Values estimated by a neural network for possibly hypothetical materials (not calculations).

Task: estimate the ML-r²SCAN+rVV10 result for amorphous Fe81Ti19 oxide (remark: a learned potential made the glass).
Answer: Young's modulus 106 GPa

Task: estimate the ML-r²SCAN+rVV10 result for amorphous Hf85Nb10La5 oxide (remark: a learned potential made the glass).
Answer: Young's modulus 139 GPa

Task: estimate the ML-r2SCAN result for Co₄₂Ni₂₀Fe₁₉Ti₁₉ glass (remark: a learned potential made the glass; the modulus is about 15% above a fully relaxed glass's).
Answer: Young's modulus 144 GPa

Q: What does ML-r2SCAN give for Y₈₈Ti₈Ta₄ glass (remark: a learned potential made the glass; the modulus is about 15% above a fully relaxed glass's)?
A: The Young's modulus is 38.4 GPa.